| formula | symmetry | theory | predicted bandgap [eV] |
|---|---|---|---|
| Br₃RbSr | R-3, No. 148 | ML-DFT-HSE06 | 5.7 |
| Cs₂NaP | Fm-3m, No. 225 | ML-DFT-HSE06 | 1.4 |